According to ML-r2SCAN meta-GGA, Sr2RhAu3 (R-3m) has an elastic constant (C11) of 129 GPa.